Estimates, from a fitted model

For each compound: ML-estimated lattice constant a [ångströms]; ML-estimated shear modulus [GPa]; ML-estimated volume per atom [Å³ per atom]; ML-estimated fusion temperature [K]; ML-estimated Debye temperature [K]
Rb2TeBr3.97Cl2.03 (Fm-3m, #225): 10.3 7.4 33 895 140
NH4H2VS4 (I-42d, #122): 8.5 8 13.7 560 270
K2CeCl6 (P-3m1, #164): 7.3 7.1 30 738 170
ScCo6Sn6 (P6/mmm, #191): 5.70 75 16.4 1372 390
Zr0.5Ti0.5N (Fm-3m, #225): 4.26 170 10.9 3106 680
Mg0.49Fe0.483Ti0.0256V0.0014O (Fm-3m, #225): 4.17 74 10.0 2002 600
P63/mmc VBi2: 5.81 22 24 956 150
InGa2 (P63/mmc, #194): 4.07 13 21 387 170
I4/mcm La3Tl4Ge: 8.4 23 29 1315 170
Li4BiCl (F-43m, #216): 5.65 21 19.9 1074 290
YTlSe2 (R-3m, #166): 4.14 24 28 1547 190
Ba2SmAsO6 (Fm-3m, #225): 8.3 77 14.6 2106 450
KRbS (P4/nmm, #129): 5.31 9 34 1048 200
Pn-3 YbY4Cu3O12: 8.0 65 12.1 1895 450
I41md SbNbS4: 5.67 21 22 1087 240
LiHf2Sn (Fm-3m, #225): 5.92 49 19.5 1676 250
RbMgBiF6 (Fd-3m, #227): 8.6 23 15.6 1032 280
ErHBr (R-3m, #166): 3.81 24 19.5 1287 220
R-3m Ta2Pt17: 7.4 80 15.2 2000 250
RbPt13 (Fm-3c, #226): 8.9 70 16.5 1878 240
Tb3GaNiO7 (P63, #173): 8.1 70 12.4 2105 430
Zn3Mo3C0.83N0.17 (Fd-3m, #227): 11.4 100 13.5 1640 420
CrNiSe2 (R3m, #160): 4.09 35 17.1 1252 250
P63/mmc AlCoP: 4.20 79 13.2 1557 510